Rough figures, taken from calculations and perturbed at random

crystal & space group & case & functional & remark & result \\
\hline
BN & F-43m & O on N's site next to interstitial H & approximate hybrid DFT (HSE06) & - & E(2+/0) - E$_{VBM}$ 2.47 eV \\
diamond cubic Si & - & interstitial O neighboring a substitutional Bi impurity & approximate hybrid DFT (HSE06) & - & complex binding energy for neutral defects (positive means attraction) 0.02 eV \\
C & Fd-3m, No. 227 & substitutional Ge impurity neighboring a substitutional Ge impurity & approximate hybrid DFT (HSE06) & - & complex binding energy for $\mathrm{Ge_{C}}^{×}$ + $\mathrm{Ge_{C}}^{×}$ ⇌ ($\mathrm{Ge_{C}}$–$\mathrm{Ge_{C}}$)$^{×}$ (positive means attraction) -2.66 eV \\
baddeleyite (ZrO$_2$) & - & Si incorporated on the Zr sublattice neighboring Hf incorporated on the Zr sublattice & approximate hybrid DFT (HSE06) & - & complex binding energy for $\mathrm{Hf_{Zr}}^{×}$ + $\mathrm{Si_{Zr}}^{×}$ ⇌ ($\mathrm{Hf_{Zr}}$–$\mathrm{Si_{Zr}}$)$^{×}$ (positive means attraction) -0.09 eV \\
HfSiO4 & I41/amd & La on Hf's site next to Ti on Hf's site & approximate hybrid DFT (HSE06) & - & complex binding energy for $\mathrm{La_{Hf}}^{•}$ + $\mathrm{Ti_{Hf}}^{•}$ ⇌ ($\mathrm{La_{Hf}}$–$\mathrm{Ti_{Hf}}$)$^{••}$ (positive means attraction) 0.47 eV \\
rutile GeO$_2$ & - & Fe diffusing interstitially, q = +3, unpaired electrons: 1 & approximate hybrid DFT (HSE06) & By the program's test, r2SCAN's top is a crossing of two electronic states, and not a smooth saddle; If the spin changes on the way, to 3 unpaired electrons, the barrier in r2SCAN in the smaller cell could be as low as 1.03 eV; If the spin changes on the way, to 5 unpaired electrons, the barrier in r2SCAN could be as low as 0.42 eV; In HSE06 the form with 5 unpaired electrons is 0.19 eV lower, and its own barrier is 0.32 eV & energy barrier for migration along [0 0 1] 1.41 eV \\
beta-Si3N4 & P63/m & Al on Si's site next to B on Si's site & approximate hybrid DFT (HSE06) & the host may rearrange around Al_Si–B_Si(+1) & complex binding energy for $\mathrm{Al_{Si}}^{×}$ + $\mathrm{B_{Si}}^{×}$ + h⁺ ⇌ ($\mathrm{Al_{Si}}$–$\mathrm{B_{Si}}$)$^{•}$ (positive means attraction) 1.09 eV \\
zincblende GaAs & - & Ga vacancy neighboring N incorporated on the As sublattice & approximate hybrid DFT (HSE06) & - & E(2-/3-) - E$_{VBM}$ 0.8 eV \\